According to ML-r2SCAN+rVV10, the orthorhombic BeSiN2(100)/hexagonal MoTe2(0001) interface (remark: this method failed a lab check) has a work of separation of 0.43 J/m².

At the ML-r2SCAN level, Y3PtAl3Sn2 (space group P-62m) shows a predicted band gap of 0.00 eV.

According to ML-r2SCAN, TiSi2 in contact with AlN(0001) has an interface energy of 2.12 J/m².

According to ML-r2SCAN, amorphous N50H22B15Si13 at 1.950 g/cm³ (remark: a learned potential made the glass) has a static dielectric constant of 5.01.